All results below come from a machine-learned surrogate that estimates what the named method would give; none is a calculation or measurement. Some random noise has been added.

The bulk-to-interface transfer energy (dopant energy at the best interface site minus that in the semiconductor) obtained with surrogate r2SCAN meta-GGA for interstitial scandium in the interfacial region of Hf/Si (001) (remark: an idealized interface) is -2.2 eV.
The surrogate r2SCAN meta-GGA value of the segregation energy per dopant atom for one scandium atom in an interstitial position at the plane of contact between TixZr1−xO2 (x = 0.8) and Ge (001) (remark: an idealized interface; a learned potential made the glass) is about -5.1 eV.
If you need the energy of segregation (dopant at the optimal interface site minus dopant in the semiconductor) for zirconium at an interstitial site at the junction of Zr0.7La0.3O1.85 and Si (001) (remark: an idealized interface; a learned potential made the glass), surrogate r2SCAN meta-GGA gives -1.6 eV.
The surrogate r2SCAN meta-GGA value of the interface segregation energy for interstitial palladium at the interface that Ge (001) forms with NiAs (NiAs type) (remark: an idealized interface) is -1.2 eV.
For the Sn_Si substitutional defect at the boundary between Si (001) and a film of Pd5B2 (relaxed from COD 1525620) (remark: an idealized interface), the surrogate r2SCAN meta-GGA segregation energy (dopant energy at the best interface site minus that inside the semiconductor) is about -1.0 eV.
Entry for a single vanadium interstitial placed at the ScGe-on-Si (001) interface (remark: an idealized interface): surrogate r2SCAN meta-GGA interface segregation energy (referenced to the dopant inside the semiconductor, negative if the best interface site attracts it) = about -2.4 eV.
With exchange and correlation described by surrogate r2SCAN meta-GGA, the bulk-to-interface transfer energy (dopant energy at the best interface site minus that in the semiconductor) for substitutional antimony on the Ge site at the buried interface of VSi2-covered Ge (111) (remark: an idealized interface) is about -0.8 eV.
What does surrogate r2SCAN meta-GGA give for the segregation energy per dopant atom of lithium at an interstitial site sitting between the Mo film and the Si (111) surface (remark: an idealized interface)? about -0.47 eV.
Here the segregation energy per atom (most stable interface position minus a position inside the semiconductor) for the Li_i defect at the interface that SiGe (001) forms with Ni3Si (remark: an idealized interface) is given by surrogate r2SCAN meta-GGA as -1.0 eV.
With exchange and correlation described by surrogate r2SCAN meta-GGA, the segregation energy (negative when the best interface site is more stable than a site inside the semiconductor) for the Se_Si substitutional defect at the Fe3Si/SiGe (110) interface (remark: an idealized interface) is -2.36 eV.
The predicted minimum segregation energy (interface minus semiconductor interior, at the most favourable site) for an extra nickel atom between lattice sites placed at the Hf-on-SiGe (001) interface (remark: an idealized interface), using surrogate r2SCAN meta-GGA, is -2.3 eV.
The value we adopt for the surrogate r2SCAN meta-GGA interface segregation energy (referenced to the dopant inside the semiconductor, negative if the best interface site attracts it) of the Zr2Ag/Si (001) heterointerface hosting the antimony-on-Si substitution (remark: an idealized interface) is -1.08 eV.
This section concerns substitutional nitrogen on the Si site at the Y3Ge5 (AlB2 type with ordered vacancies)/Si (111) interface (remark: an idealized interface), whose segregation energy (energy change on moving the dopant from inside the semiconductor to its most stable interface site) in surrogate r2SCAN meta-GGA is -0.3 eV.
In the surrogate r2SCAN meta-GGA description of an extra platinum atom between lattice sites where PtGe meets Si (001) (remark: an idealized interface), the segregation energy (negative when the best interface site is more stable than a site inside the semiconductor) is -1.2 eV.
For a substitutional arsenic atom at the buried interface of PdGe (MnP type)-covered Si (111) (remark: an idealized interface), the surrogate r2SCAN meta-GGA best-site segregation energy (interface minus semiconductor interior) is -0.7 eV.
